Estimates for ideal, clean interfaces

Within ML-r²SCAN+rVV10, the platinum manganese (110)/hafnium(10-10) interface is found to have an ideal work of separation (W_sep) of 4.3 J m-2.
Within ML-r²SCAN+rVV10, P63/m Si3N4(10-10) on P-3m1 BaMg2Bi2(10-11) is found to have an ideal work of separation (W_sep) of 1.6 J m-2.
Within ML-r²SCAN+rVV10, Ga-ended 211 MAX-type Ti2GaC(0001) covered by tantalum(110) (remark: this method has passed no lab check, and failed one on pairs that react) is found to have a separation work of 4.3 J m-2.
the scandium nitride (100)/cubic carbon(111) interface was studied in ML-r²SCAN+rVV10, where its ideal work of separation (W_sep) equals 2.3 J m-2.
I41md TaAs(101) on Cmce Ga(001) was studied in ML-r²SCAN+rVV10, where its ideal work of separation (W_sep) equals 1.8 J m-2.
Within ML-r²SCAN+rVV10, the Ta2Te3(20-1)/lithium(100) interface is found to have an ideal work of separation (W_sep) of 1.3 J m-2.
Within ML-r²SCAN+rVV10, anti-anatase-type dimolybdenum nitride (101) covered by rhodium(111) (remark: this method has passed no lab check, and failed one on pairs that react) is found to have a separation work of 4.1 J m-2.
the ScNi2(110)/dititanium nitride (110) interface was studied in ML-r²SCAN+rVV10, where its ideal work of separation (W_sep) equals 4.8 J m-2.
Within ML-r²SCAN+rVV10, the cesium hexachloroplatinate (110)/barium iodide (101) interface is found to have an ideal work of separation (W_sep) of 0.2 J m-2.
Within ML-r²SCAN+rVV10, P63/mmc Ta4AlC3(0001) on P63/mmc Ti(0001) is found to have an ideal work of separation (W_sep) of 4.9 J m-2.
the barium zinc oxysulfide (110)/BaMg2As2(10-11) interface was studied in ML-r²SCAN+rVV10, where its ideal work of separation (W_sep) equals 1.4 J m-2.
Within ML-r²SCAN+rVV10, the calcium chromate (100)/thorium silicate (100) interface is found to have an ideal work of separation (W_sep) of 1.5 J m-2.
C49-type hafnium disilicide (101) covered by gold(001) was studied in ML-r²SCAN+rVV10 (remark: this method has passed no lab check, and failed one on pairs that react), where its separation work equals 2.6 J m-2.
the Ta2Se(001)/silver aluminum selenide (103) interface was studied in ML-r²SCAN+rVV10 (remark: this method failed a lab check: work of separation), where its ideal work of separation (W_sep) equals 0.3 J m-2.
the Hf5Al3N(10-10)/cobalt aluminide (110) interface was studied in ML-r²SCAN+rVV10, where its ideal work of separation (W_sep) equals 3.7 J m-2.
Within ML-r²SCAN+rVV10, the barium carbonate (001)/Ba3Nb2O8(01-12) interface is found to have an ideal work of separation (W_sep) of 0.7 J m-2.
W-ended tungsten carbide-type tungsten carbide (0001) covered by platinum(111) was studied in ML-r²SCAN+rVV10 (remark: this method has passed no lab check, and failed one on pairs that react), where its separation work equals 5.7 J m-2.
Within ML-r²SCAN+rVV10, I4/mcm Ni2B(110) on Pm-3n W(111) is found to have an ideal work of separation (W_sep) of 6.1 J m-2.
Within ML-r²SCAN+rVV10, the arsenic(0001)/TiW(100) [bcc (100)] interface is found to have an ideal work of separation (W_sep) of 3.1 J m-2.
Within ML-r²SCAN+rVV10, the PrMg2(111)/LaRh2(111) interface is found to have an ideal work of separation (W_sep) of 2.4 J m-2.
Within ML-r²SCAN+rVV10, the Hf5Al3N(0001)/SmSI(0001) interface (remark: this method failed a lab check: work of separation) is found to have an ideal work of separation (W_sep) of 1 J m-2.
the BaAg5(11-21)/platinum(111) interface was studied in ML-r²SCAN+rVV10, where its ideal work of separation (W_sep) equals 2.9 J m-2.
Within ML-r²SCAN+rVV10, the Mn2Au(110)/lanthanum oxyfluoride (101) interface (remark: this method failed a lab check: work of separation) is found to have an ideal work of separation (W_sep) of 0.9 J m-2.
Within ML-r²SCAN+rVV10, the ScRh3(110)/cobalt digermanide (111) interface is found to have an ideal work of separation (W_sep) of 3.9 J m-2.
the copper niobium sulfide (100)/Sr4As2O(001) interface was studied in ML-r²SCAN+rVV10, where its ideal work of separation (W_sep) equals 1.1 J m-2.
wurtzite-type gallium nitride (11−20) covered by titanium(0001) was studied in ML-r²SCAN+rVV10 (remark: this method failed its lab check), where its separation work equals 3.6 J m-2.
the nickel monoaluminide (110)/rhombohedral barium titanate (11-20) interface was studied in ML-r²SCAN+rVV10 (remark: this method failed a lab check: work of separation), where its ideal work of separation (W_sep) equals 1.3 J m-2.
Within ML-r²SCAN+rVV10, the LiPb(01-12)/germanium difluoride (101) interface (remark: this method failed a lab check: work of separation) is found to have an ideal work of separation (W_sep) of 0.6 J m-2.
Within ML-r²SCAN+rVV10, P63/mmc Zr(10-11) on Fm-3m BaF2(111) (remark: this method failed a lab check: work of separation) is found to have an ideal work of separation (W_sep) of 1 J m-2.
Within ML-r²SCAN+rVV10, the cubic tantalum nitride (100)/CaAg(111) interface is found to have an ideal work of separation (W_sep) of 1.6 J m-2.
Within ML-r²SCAN+rVV10, the tetrapalladium sulfide (110)/bismuth oxyfluoride (001) interface (remark: this method failed a lab check: work of separation) is found to have an ideal work of separation (W_sep) of 0.9 J m-2.
YB-ended aluminium diboride-type yttrium diboride (11−21) covered by rhodium(001) was studied in ML-r²SCAN+rVV10 (remark: this method has passed no lab check, and failed one on pairs that react), where its separation work equals 4.9 J m-2.